monoclinic AlGaAsP [P21/c, No. 14]
functional: ML-r²SCAN and r²SCAN+rVV10
ion-clamped dielectric constant: 8.9

orthorhombic GaAsS3 [Cmc21, No. 36]
functional: ML-HSE06
ion-clamped dielectric constant: 8.4

cubic Fe4CdMgO8 [F-43m, No. 216]
functional: ML-HSE06
ion-clamped dielectric constant: 4.63

Na12Sr3P3N11 [C2/m]
functional: ML-HSE06
ion-clamped dielectric constant: 3.84

SiVO4 [Cmmm]
functional: ML-HSE06, on the structure from r²SCAN+U
ion-clamped dielectric constant: 5.17

orthorhombic HfZnGe3O9 [C222, No. 21]
functional: ML-r2SCAN
ε_∞ (r2SCAN): 3.80

triclinic UFrSbO6 [P-1, No. 2]
functional: ML-r2SCAN
ε_∞ (r2SCAN): 3.57

iodopyromorphite (Pb5P3O12I)
functional: ML-HSE06
ion-clamped dielectric constant: 4.19

orthorhombic CuHo2KTe4 [Cmcm, No. 63]
functional: ML-r²SCAN and r²SCAN+rVV10
ion-clamped dielectric constant: 8.1

orthorhombic CuTlTe4 [P212121, No. 19]
functional: ML-r2SCAN
ε_∞ (r2SCAN): 19.2

tetragonal ZrTi2Si3Pb6O24 [I-4, No. 82]
functional: ML-r2SCAN
ion-clamped dielectric constant: 5.51

Rb4Sr2ZrNbO7N [Pc]
functional: ML-r2SCAN
ε_∞ (r2SCAN): 3.50